| Compound | Symmetry | Case | Theory | Remark | Result |
|---|---|---|---|---|---|
| C₃Li₄ | C2/m, #12 | - | ML-HSE | - | estimated energy gap 1.5 eV |
| AgCl₉Cs₂GeSr₂ | P2₁/c, #14 | - | ML-r2SCAN+rVV10 | - | electron band mass 1.2 mₑ |
| BiNaSiZn₃ | Pnma, #62 | - | ML-r²SCAN | - | modulus of rigidity (G) 24 GPa |
| Mg₆O₃₆Rb₂Te₉Ti₂₂ | Cm, #8 | - | ML-r2SCAN+U | - | ΔEf -2.8 eV atom⁻¹ |
| In5Fe4Rh2W | P2/c | - | ML-r²SCAN | - | estimated energy gap 0.0 eV |
| Hf3Th3Ti5Ag3Sn | P-62m | (11-21) surface | ML-RPBE | - | oxygen adsorption energy calculated with the RPBE functional -3.3 eV |
| pyrochlore Eu₂Ir₂O₇ | - | - | ML-r2SCAN+rVV10 | - | estimated energy gap 0.0 eV |
| Hf5Si3 on β-Ga2O3(100) | - | - | ML-r2SCAN with HSE06 band edges | this method failed a lab check | barrier height ΦBn 0.1 eV |
| YAuIn2 | Cmcm | - | ML-PBEsol + SOC | - | electrical resistivity at 300 K 32 μΩ·cm |
| MnSe₂ in bilayer form | - | - | ML-r2SCAN+rVV10 | this method failed a lab check | interfacial work of separation 0.32 J/m² |
| Cu₃Te₄Zn | I-42m, #121 | - | ML-r²SCAN | - | free-carrier plasma frequency 4.3 eV |
| Br₇Nb₃S | P3m1, #156 | Se substituting for Br (Se_Br) | ML-HSE | further charges may be stable | (−/0) thermodynamic transition level above the valence band edge 1.0 eV |